Approximate values from a learned model for possibly hypothetical materials:

At the ML-r²SCAN level, CaAu2RuAs4 (R-3m) shows a reflectance (550 nm) of 51.6 %. According to ML-r2SCAN+rVV10 shifted to the HSE06 gap, GaAlSe2 (C2/c) has an onset of direct absorption at 10 per μm of 3.04 eV. At the ML-r2SCAN+rVV10 level, H₂₇C₃₃Se₂N₁₃ (P3̄m1) shows an electron density of states mass of 5.7 m_e. At the ML-r2SCAN+U level, MoLaBa₂O₆ (C2/m) shows a longitudinal sound speed of 5.33 km/s. At the ML-r²SCAN level, Sr7Y14GePt7O44 (P-1) shows an electron density of states mass of 5.4 m_e. At the ML-r2SCAN+U shifted to the HSE06 gap level, BaFe₃Si₂O₉H (P2₁/c) shows a birefringence at 589 nm of 0.080. At the ML-r²SCAN level, Zn₂Cu₃Y (Cmm2) shows a permittivity at 633 nm (ε2) of 9.1. At the ML-r²SCAN level, Ga₂Tl₃Al₃P₈ (P1̄) shows a mean longitudinal polar phonon of 28.8 meV. According to ML-r2SCAN+rVV10, PtTe₂(0001) [P3̄m1] on a SnWO₄(010) [Pnna] substrate has a shortest distance across of 3.32 Å. According to ML-r2SCAN, against HSE06's band edges, Kᵢ in Y₂Si₂O₇ (yttrium disilicate) (P2₁/c) has a defect's deepest level, from the nearer band edge of 1.19 eV. According to ML-r²SCAN, Au₃Ir₃Cd₈Al (R3̄) has a reflectance (dip in reflectance) of 47.4 %. At the ML-r²SCAN level, RuBi₂SrO₆ (C2) shows a bulk over shear modulus of 2.36. At the ML-r²SCAN level, La2PtAl2 (P63/mmc) shows a hydrostatic bulk modulus of 69 GPa. At the ML-HSE06 level, TlVO₅P (Pna2₁) shows an estimated least direct gap of 3.06 eV. At the ML-r²SCAN level, SrInBiS4 (C2) shows a highest polar longitudinal frequency of 338 cm-1. At the ML-r²SCAN level, CsHf₂As₃O₁₂ (R3̄c) shows an electronic polarisability of 27.9 Å³ per formula unit. At the ML-r²SCAN level, BaSr₂P₂O₈ (R3m) shows an electron Frohlich coupling of 3.72. At the ML-r²SCAN level, Sc5Ti4Zn4Co3Pd4 (R-3m) shows a mean sound speed of 2.88 km/s. According to ML-r²SCAN, Ba2FeIn2 (C2/m) has a reflectance (dip in reflectance) of 44.6 %. According to ML-r2SCAN+SOC, Ag₂NaCs₅FrAs₉ (Cm) has a r2SCAN gap with the coupling of 0.86 eV. At the ML-HSEsol level, Hg₁₁Mg₁₂GeSe₂₄ (Pm) shows a density of 5.77 g/cm³. According to ML-r2SCAN+rVV10, GdTaO₄(001) [P2/c] on a MgS(100) [Fm3̄m] substrate has a shortest distance across of 2.02 Å. At the ML-r²SCAN level, AgYO₂ (P6₃/mmc) (temperature: 300 K) shows a frequency below which heat is carried (90%) of 169 cm-1. According to ML-r²SCAN, Rh2MnS4 (Imma) has a highest plasma frequency of 1.70 eV.